Estimated by a model fitted to DFT

ML-r2SCAN+rVV10 run on Au(110)/AlAs(100) stack (remark: this method failed a lab check: work of separation) finished: ideal work of separation (W_sep) = 2 J m-2
ML-r2SCAN+rVV10 run on Si(100)/Ba2BiSbO6(01-12) stack finished: ideal work of separation (W_sep) = 1.4 J m-2
ML-r2SCAN+rVV10 run on Ag2BaSnS4(001)/BaZnF4(010) stack finished: ideal work of separation (W_sep) = 0.3 J m-2
ML-r2SCAN+rVV10 run on Pm-3m PrMg(110) on Fd-3m Si(100) (remark: this method failed a lab check: work of separation) finished: ideal work of separation (W_sep) = 2.7 J m-2
ML-r2SCAN+rVV10 run on Ni3C(01-12)/Th(100) stack finished: ideal work of separation (W_sep) = 4.2 J m-2
ML-r2SCAN+rVV10 run on CoSn2(110)/CaTe(100) stack (remark: this method failed a lab check: work of separation) finished: ideal work of separation (W_sep) = 0.6 J m-2
ML-r2SCAN+rVV10 run on YPt3(110)/ZnSe(110) stack (remark: this method failed a lab check: work of separation) finished: ideal work of separation (W_sep) = 1.8 J m-2
ML-r2SCAN+rVV10 run on F-43m BeSe(110) on Pbcn Rh2O3(001) finished: ideal work of separation (W_sep) = 2 J m-2
ML-r2SCAN+rVV10 run on cubic La(111)/MgPd(110) stack finished: ideal work of separation (W_sep) = 2.1 J m-2
ML-r2SCAN+rVV10 run on Fd-3m ScNi2(100) on P4132 Ta3Al2C(110) finished: ideal work of separation (W_sep) = 4.3 J m-2
ML-r2SCAN+rVV10 run on Ag2O(110)/AlF3(10-14) stack finished: ideal work of separation (W_sep) = 0.8 J m-2
ML-r2SCAN+rVV10 run on Pna21 BeSiN2(010) on Pnma Ca2Sn(100) finished: ideal work of separation (W_sep) = 1.6 J m-2
ML-r2SCAN+rVV10 run on Mn2Au(001)/MnF2(101) stack (remark: this method failed a lab check: work of separation) finished: ideal work of separation (W_sep) = 1.3 J m-2
ML-r2SCAN+rVV10 run on Ba2ZnN2(110)/HfSiO4(100) stack finished: ideal work of separation (W_sep) = 0.7 J m-2
ML-r2SCAN+rVV10 run on ZrNi3(10-11)/Ti2AlC(0001) stack finished: ideal work of separation (W_sep) = 5.1 J m-2
ML-r2SCAN+rVV10 run on ThTe(110)/CuMnAs(001) stack finished: ideal work of separation (W_sep) = 2.3 J m-2
ML-r2SCAN+rVV10 run on Ta2Si(112)/VTc(110) stack finished: ideal work of separation (W_sep) = 4.7 J m-2
ML-r2SCAN+rVV10 run on Tl(0001)/SrHg(111) stack finished: ideal work of separation (W_sep) = 1.3 J m-2
ML-r2SCAN+rVV10 run on P63/mmc Mg(0001) on Pm-3m K3AuO(110) (remark: this method failed a lab check: work of separation) finished: ideal work of separation (W_sep) = 0.3 J m-2
ML-r2SCAN+rVV10 run on β-Co(111)/Tl(10-10) stack finished: ideal work of separation (W_sep) = 2 J m-2
ML-r2SCAN+rVV10 run on Fm-3m NbN(100) on P-4m2 HgCdTe2(100) [zincblende (110)] (remark: this method failed a lab check: work of separation) finished: ideal work of separation (W_sep) = 0.9 J m-2
ML-r2SCAN+rVV10 run on LuIr2(110)/Hf3Ge2(110) stack finished: ideal work of separation (W_sep) = 5.1 J m-2
ML-r2SCAN+rVV10 run on P63/mmc Cr2AlC(0001) on P42/mnm CrO2(110) finished: ideal work of separation (W_sep) = 3 J m-2
ML-r2SCAN+rVV10 run on Zr(0001) on YF3(111) (β-YF3 structure) (remark: this method failed a lab check: a work of adhesion's change between two substrates) finished: separation work = 1.3 J m-2
ML-r2SCAN+rVV10 run on Sb(01-15)/V8N(100) stack finished: ideal work of separation (W_sep) = 2.8 J m-2
ML-r2SCAN+rVV10 run on Hf5Ge3(0001)/Cu(110) stack finished: ideal work of separation (W_sep) = 3.7 J m-2
ML-r2SCAN+rVV10 run on Li2PdO2(011)/RbAlF4(100) stack finished: ideal work of separation (W_sep) = 0.6 J m-2
ML-r2SCAN+rVV10 run on Im-3m Li(110) on Pnma Mg2SiO4(010) (remark: this method failed a lab check: work of separation) finished: ideal work of separation (W_sep) = 1.7 J m-2
ML-r2SCAN+rVV10 run on GaAs(100)/ZnCr2O4(100) stack finished: ideal work of separation (W_sep) = 2.1 J m-2
ML-r2SCAN+rVV10 run on RbCaF3(110)/Ba2Bi2O5(100) stack finished: ideal work of separation (W_sep) = 0.6 J m-2
ML-r2SCAN+rVV10 run on YAg(111)/cubic C(111) stack (remark: this method failed a lab check: work of separation) finished: ideal work of separation (W_sep) = 3.6 J m-2
ML-r2SCAN+rVV10 run on Nb5Se4(110)/α-W(110) stack finished: ideal work of separation (W_sep) = 2.5 J m-2